Surrogate-model predictions

crystal & functional & remark & result \\
\hline
Zn(0001) deposited on Ta2C(0001) & estimated r2SCAN+rVV10 & this method has passed no lab check, and failed one on pairs that react & work of interfacial separation per unit area 3.4 J/m² \\
cubic perovskite RbGeI3(110) covered by hexagonal Nb4AlC3(0001) & estimated r2SCAN+rVV10 & this method failed a lab check: work of separation & interface separation energy 1.91 J/m² \\
orthorhombic SrSi6N8(100) covered by MoSi2-type OsAl2(001) & estimated r2SCAN+rVV10 & - & interface separation energy 2.45 J/m² \\
Pb(001) deposited on MgCO3(10−14) & estimated r2SCAN+rVV10 & this method failed a lab check: a work of adhesion's change between two substrates & work of interfacial separation per unit area 0.32 J/m² \\
orthorhombic CsCuO(110) covered by tetragonal Sn(101) & estimated r2SCAN+rVV10 & this method failed a lab check: work of separation & interface separation energy 0.34 J/m² \\
P213 RuGe(100) on P42/mnm ZnSb2O6(100) & estimated r2SCAN+rVV10 & - & interface separation energy 1.79 J/m² \\
Pu2C3-type Y2C3(110) covered by D03-ordered Fe3Al(110) & estimated r2SCAN+rVV10 & - & interface separation energy 2.39 J/m² \\
Pm-3m TbZn(110) on C2221 Y3TaO7(010) & estimated r2SCAN+rVV10 & this method failed a lab check: work of separation & interface separation energy 1.38 J/m² \\
body-centered cubic Mo(110) covered by hexagonal Pd2Ge(11-21) & estimated r2SCAN+rVV10 & - & interface separation energy 3.85 J/m² \\
orthorhombic CuTe(001) covered by monoclinic Ir4Si5(001) & estimated r2SCAN+rVV10 & - & interface separation energy 0.85 J/m² \\
hexagonal Zn(0001) covered by monoclinic TaAs2(10-1) & estimated r2SCAN+rVV10 & - & interface separation energy 1.01 J/m² \\
NiAl(110) deposited on Mo-terminated Mo3Si(001) & estimated r2SCAN+rVV10 & this method has passed no lab check, and failed one on pairs that react & work of interfacial separation per unit area 3.28 J/m² \\